# Output of a DFT surrogate for possibly hypothetical materials (not simulated directly)

Crystal & Method & Density [g/cm³] \\
\hline
silicon lanthanum titanium oxide glass (Si$_{0.6}$La$_{0.31}$Ti$_{0.09}$O$_{1.845}$) & an ML model of a learned potential & 3.71 \\
silicon yttrium lanthanum oxide glass (Si$_{0.59}$Y$_{0.29}$La$_{0.12}$O$_{1.795}$) & an ML model of a learned potential & 3.69 \\
Si-Se glass (37 at.% Se, balance Si) & an ML model of a learned potential & 3.32 \\
Se-As glass (14 at.% As, balance Se) & an ML model of a learned potential & 4.13 \\
Si-S-Sb-Te glass (26 at.% S, 18 at.% Sb and 17 at.% Te, balance Si) & an ML model of a learned potential & 3.62 \\
Te-Se glass (48 at.% Se, balance Te) & an ML model of a learned potential & 5.13 \\
Ga-Se-Sb-Te glass (37 at.% Se, 13 at.% Sb and 11 at.% Te, balance Ga) & an ML model of a learned potential & 4.95 \\
amorphous As33Sb15S52 & an ML model of a learned potential & 3.53 \\
S-Si-Ga glass (30 at.% Si and 25 at.% Ga, balance S) & an ML model of a learned potential & 2.88 \\
S-Ge-As-Se glass (29 at.% Ge, 23 at.% As and 17 at.% Se, balance S) & an ML model of a learned potential & 3.74 \\
strontium silicon tantalum oxide glass (Sr$_{0.7}$Si$_{0.26}$Ta$_{0.04}$O$_{1.32}$) & an ML model of a learned potential & 4.24 \\
silicon strontium magnesium oxide glass (Si$_{0.58}$Sr$_{0.33}$Mg$_{0.09}$O$_{1.58}$) & an ML model of a learned potential & 3.17 \\